{"compound": "Mg₂₅FeIr₆Au₃", "space_group": "I4/mmm", "method": "ML-r²SCAN", "hyperbolic spectral bandwidth Δ(ħω) [eV]": 0.000}
{"compound": "Y₄PtSeS₂", "space_group": "P3m1", "method": "ML-r²SCAN", "hyperbolic spectral bandwidth Δ(ħω) [eV]": 0.000}
{"compound": "Zr₅NiSb₉", "space_group": "P4/n", "method": "ML-r²SCAN", "hyperbolic spectral bandwidth Δ(ħω) [eV]": 0.000}
{"compound": "Sr₃Hg₂In₉", "space_group": "Immm", "method": "ML-r²SCAN", "hyperbolic spectral bandwidth Δ(ħω) [eV]": 0.000}
{"compound": "Ca3Pt2Au2", "space_group": "C2/m", "method": "ML-r²SCAN", "hyperbolic spectral bandwidth Δ(ħω) [eV]": 0.000}
{"compound": "Nb3SbSe6", "space_group": "P6322", "method": "ML-r2SCAN+rVV10", "hyperbolic spectral bandwidth Δ(ħω) [eV]": 0.000}
{"compound": "Mg₃ZrSn₅Pt₃N₃", "space_group": "Pmmm", "method": "ML-r²SCAN", "hyperbolic spectral bandwidth Δ(ħω) [eV]": 0.052}
{"compound": "La2Zr4GeBi", "space_group": "P-3m1", "method": "ML-r²SCAN", "hyperbolic spectral bandwidth Δ(ħω) [eV]": 0.000}
{"compound": "La2NiN", "space_group": "Cmcm", "method": "ML-r²SCAN", "hyperbolic spectral bandwidth Δ(ħω) [eV]": 0.001}
{"compound": "HfScTi₂Zn₂Ga₂Fe₈", "space_group": "P6̄m2", "method": "ML-r²SCAN", "hyperbolic spectral bandwidth Δ(ħω) [eV]": 0.000}
{"compound": "Ba₂Ru₂Si", "space_group": "Fdd2", "method": "ML-r²SCAN", "hyperbolic spectral bandwidth Δ(ħω) [eV]": 0.000}
{"compound": "Ti3VIn2", "space_group": "P4/mmm", "method": "ML-r²SCAN", "hyperbolic spectral bandwidth Δ(ħω) [eV]": 0.000}
{"compound": "Sr₂Ca₄GaAg₈B", "space_group": "R3̄m", "method": "ML-r²SCAN", "hyperbolic spectral bandwidth Δ(ħω) [eV]": 0.000}
{"compound": "BaRhN₂", "space_group": "Amm2", "method": "ML-r²SCAN", "hyperbolic spectral bandwidth Δ(ħω) [eV]": 0.565}
{"compound": "Ti₆Pd₅Ag", "space_group": "I4₁/acd", "method": "ML-r²SCAN", "hyperbolic spectral bandwidth Δ(ħω) [eV]": 0.000}
{"compound": "La₂Pd₃Al₂", "space_group": "Cmcm", "method": "ML-r²SCAN", "hyperbolic spectral bandwidth Δ(ħω) [eV]": 0.000}
{"compound": "Mg₂IrCo₂", "space_group": "C2/m", "method": "ML-r²SCAN", "hyperbolic spectral bandwidth Δ(ħω) [eV]": 0.000}
{"compound": "Yb₁₂Ta₃V₃Cu₄₆Ru₃", "space_group": "P4/nmm", "method": "ML-r²SCAN", "hyperbolic spectral bandwidth Δ(ħω) [eV]": 0.000}
{"compound": "U₇In₂Zn₂", "space_group": "C2/m", "method": "ML-r²SCAN", "hyperbolic spectral bandwidth Δ(ħω) [eV]": 0.000}
{"compound": "Pd72GeSi23", "space_group": "P1", "method": "ML-r²SCAN", "hyperbolic spectral bandwidth Δ(ħω) [eV]": 0.000}
{"compound": "La4Ag3Hf", "space_group": "Pmm2", "method": "ML-r²SCAN", "hyperbolic spectral bandwidth Δ(ħω) [eV]": 0.000}
{"compound": "Ca₂NiRuGa₆", "space_group": "R3̄m", "method": "ML-r²SCAN", "hyperbolic spectral bandwidth Δ(ħω) [eV]": 0.000}
{"compound": "Pd₅Mg₆Sr", "space_group": "Immm", "method": "ML-r²SCAN", "hyperbolic spectral bandwidth Δ(ħω) [eV]": 0.000}
{"compound": "Y₈Mg₂Au₃Se₃", "space_group": "Cmmm", "method": "ML-r2SCAN+rVV10", "hyperbolic spectral bandwidth Δ(ħω) [eV]": 0.000}